{"formula": "Na2ScPt4Ge3", "sg": "P-4m2", "xc": "ML-DFT (r2SCAN)", "interband part of Im ε(ω) at a photon energy of 0.5 eV": 66}
{"formula": "Hf5Mn25Si9Ge6", "sg": "P4/mmm", "xc": "ML-DFT (r2SCAN)", "interband part of Im ε(ω) at a photon energy of 0.5 eV": 60}
{"formula": "Ti6CuAg5", "sg": "Immm", "xc": "ML-DFT (r2SCAN)", "interband part of Im ε(ω) at a photon energy of 0.5 eV": 62}
{"formula": "Sn3FeBi", "sg": "P6_3/mmc", "xc": "ML-DFT (r2SCAN)", "interband part of Im ε(ω) at a photon energy of 0.5 eV": 86}
{"formula": "ZrRh2", "sg": "Fddd", "xc": "ML-DFT (r2SCAN)", "interband part of Im ε(ω) at a photon energy of 0.5 eV": 65}
{"formula": "Sc5RhTi4", "sg": "P4/mmm", "xc": "ML-DFT (r2SCAN)", "interband part of Im ε(ω) at a photon energy of 0.5 eV": 64}
{"formula": "NdIr2Pt2", "sg": "P4/nmm", "xc": "ML-DFT (r2SCAN)", "interband part of Im ε(ω) at a photon energy of 0.5 eV": 86}
{"formula": "VW2B2", "sg": "P4/mbm", "xc": "ML-DFT (r2SCAN)", "interband part of Im ε(ω) at a photon energy of 0.5 eV": 70}
{"formula": "SrIr3Ga4", "sg": "P4/mmm", "xc": "ML-DFT (r2SCAN)", "interband part of Im ε(ω) at a photon energy of 0.5 eV": 62}
{"formula": "Al3Cu3Ag7Rh7", "sg": "Imma", "xc": "ML-DFT (r2SCAN)", "interband part of Im ε(ω) at a photon energy of 0.5 eV": 95}
{"formula": "NaTaB2", "sg": "Amm2", "xc": "ML-DFT (r2SCAN)", "interband part of Im ε(ω) at a photon energy of 0.5 eV": 22.1}
{"formula": "La2YPt4Zn3", "sg": "P-4m2", "xc": "ML-DFT (r2SCAN)", "interband part of Im ε(ω) at a photon energy of 0.5 eV": 80}
{"formula": "La15Y2Ge4Pt4Au3", "sg": "P-4m2", "xc": "ML-DFT (r2SCAN)", "interband part of Im ε(ω) at a photon energy of 0.5 eV": 66}
{"formula": "CaLaGa2Ag6Rh12", "sg": "P4/mmm", "xc": "ML-DFT (r2SCAN)", "interband part of Im ε(ω) at a photon energy of 0.5 eV": 93}
{"formula": "La5Sc2Mg", "sg": "I4mm", "xc": "ML-DFT (r2SCAN)", "interband part of Im ε(ω) at a photon energy of 0.5 eV": 110}
{"formula": "Sc2Zn3Ge", "sg": "P-1", "xc": "ML-DFT (r2SCAN)", "interband part of Im ε(ω) at a photon energy of 0.5 eV": 57}
{"formula": "TiMn2B4", "sg": "Fd-3m", "xc": "ML-DFT (r2SCAN)", "interband part of Im ε(ω) at a photon energy of 0.5 eV": 51}
{"formula": "BaMgGa3", "sg": "I-4m2", "xc": "ML-DFT (r2SCAN)", "interband part of Im ε(ω) at a photon energy of 0.5 eV": 35.1}
{"formula": "TiPt12Sc3", "sg": "P4/mmm", "xc": "ML-DFT (r2SCAN)", "interband part of Im ε(ω) at a photon energy of 0.5 eV": 26.7}
{"formula": "Po2Se", "sg": "C2/c", "xc": "ML-DFT (r2SCAN)", "interband part of Im ε(ω) at a photon energy of 0.5 eV": 77}
{"formula": "IrCu2Au2", "sg": "C2/m", "xc": "ML-DFT (r2SCAN)", "interband part of Im ε(ω) at a photon energy of 0.5 eV": 73}
{"formula": "Al3V2ZnRu", "sg": "Cmce", "xc": "ML-DFT (r2SCAN)", "interband part of Im ε(ω) at a photon energy of 0.5 eV": 42.7}
{"formula": "Sc6GaBi2P3", "sg": "P4/mmm", "xc": "ML-DFT (r2SCAN)", "interband part of Im ε(ω) at a photon energy of 0.5 eV": 24.1}
{"formula": "Zr2Zn2Sn", "sg": "Pmmm", "xc": "ML-DFT (r2SCAN)", "interband part of Im ε(ω) at a photon energy of 0.5 eV": 39.0}